TiPt$_{8}$/α-Ga$_{2}$O$_{3}$(0001)
functional: ML-r2SCAN
interface energy: 1.20 J/m²

Zn$_{2}$(MoO$_{4}$)(FeO$_{3}$) (space group P2$_{1}$)
functional: ML-r2SCAN
mean electron mass: 8.5 m_e

Pt$_{17}$O$_{31}$ (space group P3m1)
functional: ML-r2SCAN+rVV10
shear modulus: 66 GPa

CuV (space group C2/m), neutral copper monovacancy (v$_{\mathrm{Cu}}$), Cu-rich conditions
functional: ML-r2SCAN
defect formation energy: 1.38 eV

Tl(0001) deposited on X1 oxyorthosilicate-structured La$_{2}$SiO$_{5}$(−101)
functional: ML-r2SCAN+rVV10 with HSE06 band edges
electron barrier: 2.53 eV

Ni$_{4}$AuFe$_{5}$ (space group P4/mmm)
functional: ML-r2SCAN
shear modulus: 67 GPa

a-Si$_{0.91}$Ca$_{0.09}$O$_{1.206}$N$_{0.469}$
functional: ML-r2SCAN+rVV10
remark: a learned potential made the glass
Young's modulus: 106 GPa

Cd$_{5}$Te$_{4}$Se (space group Imm2)
functional: ML-r2SCAN+rVV10
bulk modulus: 44.1 GPa